Calculated results with some random noise added

polar orthorhombic HfO2, Ta on Hf's site by approximate HSE06 (remark: some electrons of Ta_Hf(-3) may be the host's own; some electrons of Ta_Hf(-4) may be the host's own) => ε(-3/-4) − E_V 5.25 eV
α-quartz SiO2, B substituting for Si paired with a missing O atom by approximate HSE06 => thermodynamic charge transition level (+1/0) from the valence band 4.46 eV
α-Al2O3, substitutional Mg on the Al sublattice by approximate HSE06 => transition level above valence band (0/-1) 0.91 eV
Hf0.5Zr0.5O2 in hafnia's polar orthorhombic form, with Hf and Zr in alternate (001) planes, W occupying one Hf site adjacent to the O monovacancy by approximate HSE06 => transition level above valence band (+2/+1) 3.41 eV
wurtzite AlN (P63mc), complex of Be replacing an Al atom and a Be_Al substitution by approximate HSE06 => E(-1/-2) − E_VBM 1.08 eV
bixbyite In2O3, oxygen interstitial beside an oxygen atom at an interstitial site by approximate HSE06 => location of ε(0/-2) above the valence band edge 2.6 eV
β-Si3N4, complex of a C_N substitution and the nitrogen vacancy by approximate HSE06 => (-2/-3) level measured from the valence band maximum 5.97 eV
tungstenite (WS2) (P63/mmc), Cl_S-V_S complex by approximate HSE06 => thermodynamic +1/0 level above the valence band 0.51 eV
hexagonal La2O3, Si_La-Zr_La complex by approximate HSE06 (remark: the host may rearrange around Si_La–Zr_La(0)) => energy of the +2/0 transition above the valence band top 4.58 eV
4H-SiC (P63mc), complex of substitutional boron on the carbon sublattice and a V_C vacancy by approximate HSE06 => transition level above valence band (+1/0) 1.83 eV
zinc-blende CdTe (F-43m), complex of Ga at a Cd site and substitutional In on the Cd sublattice by approximate HSE06 => transition level above valence band (+2/0) 1.13 eV
monoclinic Ga2O3, Ti on Ga's site next to interstitial O by approximate HSE06 => ε(+1/-1) referenced to the valence band edge 2.21 eV
zinc-blende GaP, Te on P's site next to a vacancy of Ga by approximate HSE06 => ε(+1/0) referenced to the valence band edge 0.21 eV
α-quartz GeO2, nearest-neighbor pair of P replacing a Ge atom and an Al atom occupying a Ge site by approximate HSE06 => transition level above valence band (+1/0) 0.45 eV
zinc-blende GaSb, Sb monovacancy next to the Be-on-Ga substitution by approximate HSE06 => +2/0 charge-state transition energy above the VBM -0.25 eV
bulk 2H-WSe2, substitutional Re on the W site and a vacancy left by a missing W atom on neighbouring sites by approximate HSE06 => thermodynamic charge transition level (-1/-2) from the valence band 0.96 eV
zinc-blende GaAs, nearest-neighbor pair of tin substituting for gallium and a Cu_Ga substitution by approximate HSE06 => 0/-1 ionization level above the VBM -0.06 eV
C (Fd-3m), substitutional N on the C site immediately neighbouring Sn at a site normally held by C by approximate HSE06 => 0/-1 level relative to the VBM 4.21 eV